Values estimated by a neural network for possibly hypothetical materials.

According to ML-r²SCAN, tetragonal Fe5Ir27Mo4Sc4Ti6 (P4/mmm, No. 123) has a predicted band gap of 0.00 eV.